Approximate values: calculated results with some random noise added.

Approximate r2SCAN meta-GGA predicts the E(+/0) - E_VBM for the (H_i + Y_Ti) complex in anatase titanium(IV) oxide (I41/amd) to be about 0.0 eV.
Approximate PBE0 puts the E(0/−) - E_VBM for the (Be_B + Be_B) complex in zinc-blende boron nitride (remark: a level of Be_B–Be_B(0) may be missing) at 0.81 eV.
System: La on Zr's site next to Ti on Hf's site in HfZrO4 (Pc, an ordered alloy); functional: approximate HSE06 hybrid DFT; E(0/−) - E_VBM: 1.34 eV.
We report the approximate r2SCAN meta-GGA E(+/−) - E_VBM for Zr on Ga's site next to interstitial O in β-Ga2O3 (C2/m) as 1.81 eV.
Method: approximate HSE06 hybrid DFT; property: E(2+/+) - E_VBM; structure: the (S_N + C_Ga) complex in wurtzite gallium mononitride (P63mc); value: about 2.12 eV.
Within the approximate HSE06 hybrid DFT approximation, the E(+/0) - E_VBM for the (Va_O + N_O) complex in rock-salt magnesium monoxide takes the value 3.87 eV.
Evaluating the E(−/2−) - E_VBM for the (B_C + Al_Si) complex in 3C-carborundum (F-43m) with approximate HSE06 hybrid DFT gives about 1.92 eV.
The predicted E(0/2−) - E_VBM for Si on Al's site next to Si on Al's site in wurtzite AlN (P63mc) (remark: at or just beyond a band edge in HSE06), using approximate HSE06 hybrid DFT, is about 5.2 eV.
The predicted E(2+/+) - E_VBM for the (O_i + Si_Hf) complex in monoclinic hafnium(IV) oxide, using approximate HSE06 hybrid DFT, is 0.40 eV.
Approximate r2SCAN meta-GGA E(0/−) - E_VBM for the (Sc_Si + B_C) complex in 4H-carborundum (remark: B_C–Sc_Si can rearrange into a lower defect): 0.70 eV.
Property: E(0/2−) - E_VBM; system: the (Zn_In + Mg_In) complex in cubic diindium trioxide; approximate PBE0 value: 2.17 eV.
For the (Mg_Hf + F_O) complex in baddeleyite-type hafnium(IV) oxide (remark: the host may rearrange around F_O–Mg_Hf(+1)), approximate r2SCAN meta-GGA gives the E(+/−) - E_VBM as about 0.18 eV.
Using approximate PBE0, we find that the E(2+/+) - E_VBM for the (Zr_Al + Ca_Al) complex in w-aluminium nitride is 0.1 eV.
We report the approximate HSE06 hybrid DFT E(+/0) - E_VBM for the point defect N_O in zircon-type ZrSiO4 as 1.47 eV.
